Within ML-r2SCAN meta-GGA, the (112) surface of CeRu2CuP (Cmcm) is found to have a vacuum work function of 3.9 eV.